Estimates for ideal, clean interfaces

film of barium orthostannate (001) on strontium hafnate (101); ML-r²SCAN+rVV10; W_sep: 2.58 J/m2
Ga(010) on BN(110) (zinc blende structure); ML-r²SCAN+rVV10 (remark: this method failed its lab check); W_sep: 0.76 J/m2
Im-3m V(110) on Pnma Pt3Ge2(001); ML-r²SCAN+rVV10; W_sep: 3.78 J/m2
film of cuprous oxide (110) on calcium chloride (110); ML-r²SCAN+rVV10; W_sep: 0.64 J/m2
film of titanium diboride (0001) on NdZn (111); ML-r²SCAN+rVV10; W_sep: 4.45 J/m2
film of FeCo (110) on manganese(II) fluoride (110); ML-r²SCAN+rVV10 (remark: this method failed a lab check: work of separation); W_sep: 0.87 J/m2
film of HoTl (111) on cobalt aluminide (111); ML-r²SCAN+rVV10; W_sep: 3.45 J/m2
film of Sb₂Te₂Se (0001) on copper zinc silicon sulfide (010); ML-r²SCAN+rVV10; W_sep: 0.3 J/m2
film of Pt₃Ge (101) on yttrium orthoferrite (110); ML-r²SCAN+rVV10 (remark: this method failed a lab check: work of separation); W_sep: 1.95 J/m2
film of BaNb₇O₉ (001) on Ca₂ZnN₂ (001); ML-r²SCAN+rVV10 (remark: this method failed a lab check: work of separation); W_sep: 1.27 J/m2
film of Ti₃Ge (101) on CdZnTe₂ (100) [zincblende (110)]; ML-r²SCAN+rVV10 (remark: this method failed a lab check: work of separation); W_sep: 1.66 J/m2
film of SmRh (111) on Ni₃Ge (100); ML-r²SCAN+rVV10; W_sep: 3.78 J/m2
film of tantalum (110) on ScRh₃ (111); ML-r²SCAN+rVV10; W_sep: 5.13 J/m2
film of tungsten disilicide (001) on ZrRu (100); ML-r²SCAN+rVV10; W_sep: 5.45 J/m2
Fm-3m Al(100) on P4/mbm KAlF4(001); ML-r²SCAN+rVV10 (remark: this method failed a lab check: work of separation); W_sep: 0.15 J/m2
film of TiIr₃ (111) on indium antimonide (100); ML-r²SCAN+rVV10 (remark: this method failed a lab check: work of separation); W_sep: 2.42 J/m2